Surrogate-model predictions

surrogate r2SCAN+rVV10 gives R3m MoS2(0001) on P21/c La2Si2O7(011) a work of separation of 0.32 J/m². surrogate r2SCAN+rVV10 predicts that InGaP₂(001) [zincblende (100)] on a Li₂Te(111) substrate has a work of separation of 0.7 J/m². surrogate r2SCAN+rVV10 gives Ti₅Al₂C₃(0001) on a MgO₂H₂(0001) substrate (remark: this method failed a lab check: work of separation) a work of separation of 0.9 J/m². surrogate r2SCAN+rVV10 predicts that Fm-3m Cu(100) on R-3m BaTiF6(11-20) (remark: this method failed a lab check: work of separation) has a work of separation of 0.38 J/m². surrogate r2SCAN+rVV10 predicts that K(110) on HfN(001) (rock salt structure) (remark: this method has passed no lab check, and failed one on pairs that react) has a work of separation of 0.57 J/m². surrogate r2SCAN+rVV10 gives R-3m KLaS2(10-14) on F-43m GaSb(110) a work of separation of 0.47 J/m². surrogate r2SCAN+rVV10 gives Sb₂Se₃(100) on a Pr₂O₂S(011̄1) substrate a work of separation of 0.35 J/m². surrogate r2SCAN+rVV10 gives P-3m1 Zr5Te6(11-20) on Im-3m Ta(110) a work of separation of 2.82 J/m². surrogate r2SCAN+rVV10 predicts that Pm-3m TbMg(111) on Pnnm RuAs2(010) (remark: this method failed a lab check: work of separation) has a work of separation of 2.7 J/m². surrogate r2SCAN+rVV10 predicts that Rb₃AuO(110) on an YScO₃(001) substrate has a work of separation of 1.1 J/m². surrogate r2SCAN+rVV10 predicts that CuAu(001) on a SiTe₂(011̄1) substrate has a work of separation of 1.93 J/m². surrogate r2SCAN+rVV10 predicts that P3121 GaPO4(10-12) on F-43m BeS(110) has a work of separation of 1.07 J/m². surrogate r2SCAN+rVV10 predicts that YbIn(110) on a Nb₂₁S₈(110) substrate has a work of separation of 2.75 J/m². surrogate r2SCAN+rVV10 gives SrGa₄(112) on a TlBr(100) substrate (remark: this method failed a lab check: work of separation) a work of separation of 0.36 J/m². surrogate r2SCAN+rVV10 gives TiO₂(112) [I4₁/amd] on an AgAuF₄(100) substrate a work of separation of 0.64 J/m². surrogate r2SCAN+rVV10 predicts that TlBr(110) on a CaMg₂Bi₂(0001) substrate has a work of separation of 0.59 J/m². surrogate r2SCAN+rVV10 gives Zr(0001) on a SrMg₂As₂(0001) substrate (remark: this method failed a lab check: work of separation) a work of separation of 1.55 J/m². surrogate r2SCAN+rVV10 gives Ce(111) in contact with HfSi₂(111) (remark: this method has passed no lab check, and failed one on pairs that react) a work of separation of 3.06 J/m². surrogate r2SCAN+rVV10 gives Rh(111) in contact with WC-terminated W₂C(110) (remark: this method has passed no lab check, and failed one on pairs that react) a work of separation of 4.78 J/m². surrogate r2SCAN+rVV10 gives Im-3m Li(111) on Pm-3m Ni3Ge(110) a work of separation of 2.72 J/m². surrogate r2SCAN+rVV10 gives Zr₅Si₃(0001) on a KLuS₂(0001) substrate (remark: this method failed a lab check: work of separation) a work of separation of 1 J/m². surrogate r2SCAN+rVV10 gives Th(100) on a Ni₂Si(100) substrate a work of separation of 3.99 J/m². surrogate r2SCAN+rVV10 gives SrMg(100) on a Ba₂ZnAs₂(010) substrate (remark: this method failed a lab check: work of separation) a work of separation of 0.82 J/m². surrogate r2SCAN+rVV10 gives Nb₅Se₄(100) on an Y₂BiO₂(101) substrate a work of separation of 0.42 J/m². surrogate r2SCAN+rVV10 predicts that Tb₂O₂Te(102) on a NaInSe₂(011̄2) substrate has a work of separation of 0.57 J/m². surrogate r2SCAN+rVV10 predicts that Sr₂Si(001) on a CaWO₄(001) substrate has a work of separation of 0.73 J/m². surrogate r2SCAN+rVV10 gives Fm-3m NiSi2(110) on Fm-3m NaI(110) (remark: this method failed a lab check: work of separation) a work of separation of 0.33 J/m². surrogate r2SCAN+rVV10 predicts that VP(101̄0) on a hexagonal CdS(112̄0) substrate (remark: this method failed a lab check: work of separation) has a work of separation of 0.63 J/m². surrogate r2SCAN+rVV10 gives I4/mcm Mo5Si3(110) on P6422 TaSi2(10-10) a work of separation of 3.9 J/m². surrogate r2SCAN+rVV10 gives Pm-3m FeNi3(111) on P63/mmc V2GaC(0001) a work of separation of 5.51 J/m². surrogate r2SCAN+rVV10 predicts that Fe(110) on a TiSi(110) substrate has a work of separation of 3.5 J/m². surrogate r2SCAN+rVV10 gives BeS(110) on a MgCN₂(011̄2) substrate a work of separation of 0.37 J/m².